AlV3O8 (Cm) by ML-r2SCAN+U -> glass limit of κ_lat 1.90 W m⁻¹ K⁻¹
ordered Cd0.5Mg0.5O (P3m1) by ML-r²SCAN -> glass limit of κ_lat 1.01 W m⁻¹ K⁻¹
NaBa4Cd3 (Pmmm) by ML-r²SCAN (remark: probably metallic, and in good metals electrons carry most of the heat) -> glass limit of κ_lat 0.253 W m⁻¹ K⁻¹
CoGa7Sm2 (P4mm) by ML-r²SCAN (remark: probably metallic, and in good metals electrons carry most of the heat) -> glass limit of κ_lat 0.715 W m⁻¹ K⁻¹
La3Zn7 (C2/m) by ML-r²SCAN (remark: probably metallic, and in good metals electrons carry most of the heat) -> glass limit of κ_lat 0.514 W m⁻¹ K⁻¹
CIr6P2 (C2/m) by ML-r²SCAN (remark: probably metallic, and in good metals electrons carry most of the heat) -> glass limit of κ_lat 0.95 W m⁻¹ K⁻¹
Ge3LaNi (I4mm) by ML-r²SCAN (remark: probably metallic, and in good metals electrons carry most of the heat) -> glass limit of κ_lat 0.796 W m⁻¹ K⁻¹
Bi3C7Pd16Sb3Ti12 (Pc) by ML-r²SCAN (remark: probably metallic, and in good metals electrons carry most of the heat) -> glass limit of κ_lat 0.87 W m⁻¹ K⁻¹